# ML estimates for possibly hypothetical materials

Q: What does ML-r2SCAN+rVV10 with HSE06 band edges give for a sulfur-on-arsenic antisite in AlAsS4 (space group I-4) (in the growth limit that most favours this defect) (remark: further charges may be stable)?
A: The formation energy at the VBM for charge state 0 is 1.85 eV.

Task: estimate the ML-r2SCAN+rVV10 with HSE06 band edges result for Nd on Ga's site in Ga4AlSb5 (space group R3m) (in the growth that favours it most) (remark: further charges may be stable).
Answer: formation energy at the VBM for charge state 0 2.41 eV

Q: What does ML-r2SCAN+rVV10 with HSE06 band edges give for a phosphorus dopant on a tellurium site in HgCd2Te3 (space group Cmc2_1) (in the growth limit that most favours this defect) (remark: further charges may be stable)?
A: The formation energy at the VBM for charge state 0 is 1.39 eV.

Task: estimate the ML-r2SCAN+rVV10 with HSE06 band edges result for a hydrogen interstitial defect in GeAsS (space group Pnna) (in the growth limit that most favours this defect) (remark: further charges may be stable).
Answer: formation energy at the VBM for charge state 0 2.08 eV

Q: What does ML-r2SCAN with HSE06 band edges give for a europium dopant on a magnesium site in MgZrN2 (space group R-3m) (in the growth limit that most favours this defect) (remark: further charges may be stable)?
A: The formation energy at the VBM for charge state 0 is 0.76 eV.

Task: estimate the ML-r2SCAN with HSE06 band edges result for a fluorine dopant on an oxygen site in Zn2SiO4-II (in the growth limit that most favours this defect) (remark: further charges may be stable).
Answer: formation energy at the VBM for charge state 0 2.22 eV

Task: estimate the ML-r2SCAN+rVV10 with HSE06 band edges result for a cobalt dopant on an arsenic site in As3TeSe2 (space group P3m1) (in the growth limit that most favours this defect) (remark: further charges may be stable).
Answer: formation energy at the VBM for charge state 0 1.06 eV

Q: What does ML-r2SCAN+rVV10 with HSE06 band edges give for Cd on Si's site in Ag2CdSiSe4 (space group I-42m) (in the growth that favours it most) (remark: further charges may be stable)?
A: The formation energy at the VBM for charge state 0 is 1.87 eV.